Estimates, from a fitted model

ML-estimated lattice constant a [Å]
P4/nmm Gd2CoAl9Sn2 | 5.412
P-3m1 TlIn(CrO4)2 | 5.761
I4/mmm CeZr4Al8 | 7.24
tetragonal Tl₂Ni (P4/mmm, tetragonal) | 5.094
trigonal Na₄.₃₇Ga₀.₈₄₅₅Al₀.₀₄₄₅Sn₀.₂₄O₄ (P3̄m1, trigonal) | 8.44
cubic NdMn₂ (Fd3̄m, cubic) | 7.87
hexagonal SbYbZn (P6₃mc, hexagonal) | 4.497
I4/mmm La2RuGe2 | 6.85
tetragonal Cu₃Sb₀.₁Sn₀.₉S₄ (I4̄2m, tetragonal) | 5.390
P-3m1 Li2TcH6 | 5.896
Pm-3n Cs4P3Pd3S12 | 9.00
rhombohedral HoAl₄IrGe₂ (R3̄m, rhombohedral) | 4.084
P63 Y3Ni0.5Si0.85Sn0.15S7 | 10.07
tetragonal Li₂BH₄IO₄ (P4/nmm, tetragonal) | 7.57
P42/mnm VC0.1O1.9 | 5.886
tetragonal CeBe₀.₀₈Zn₀.₇₂Sb₂ (P4/nmm, tetragonal) | 5.607
Im-3 LaAs12Rh4 | 8.75
tetragonal Li₂SrGeO₄ (I4̄2m, tetragonal) | 5.499
cubic Cs₂KTlCl₆ (Fm3̄m, cubic) | 10.18
cubic EuIr₄Sb₁₁Si (Im3̄, cubic) | 9.28
trigonal Nb₀.₅Ta₃.₅Mg₅O₁₅ (P3̄m1, trigonal) | 5.442
trigonal Fe₃P₂S₈ (P3̄m1, trigonal) | 6.51
tetragonal KHgP (P4/nmm, tetragonal) | 4.465
rhombohedral ReCl₂C₂O₂ (R3̄, rhombohedral) | 9.89
I4/m Ba17Nd16Zn8Pt4O57 | 10.53
hexagonal Nb₂In₀.₀₈Sn₀.₉₂C (P6₃/mmc, hexagonal) | 3.238
hexagonal TaGa₂ (P6₃/mmc, hexagonal) | 4.872
tetragonal K₀.₆Rb₀.₂Fe₁.₆TeSe (I4/m, tetragonal) | 6.94
trigonal ZrFeI₆ (P3̄1c, trigonal) | 7.51
tetragonal CeAg₀.₆Au₀.₄Al₂ (P4/nmm, tetragonal) | 6.168
tetragonal YbCu₂Bi₂S₂O₄ (I4/mmm, tetragonal) | 3.842
tetragonal Y₀.₉₇Eu₀.₀₃OBr (P4/nmm, tetragonal) | 3.906